Machine-learning estimates, not calculations

estimated HSE06 run on diamond-cubic Ge (Fd-3m), Te on Ge's site next to interstitial H finished: binding energy for Te_Ge(+2) + H_i(-1) → Te_Ge–H_i(+1) = 1.3 eV
ML-HSE06 run on beta-Ga2O3, P on the O sublattice with a single Fe interstitial as its nearest neighbour finished: binding energy (positive if they attract) (Fermi level at mid-gap) = 0.38 eV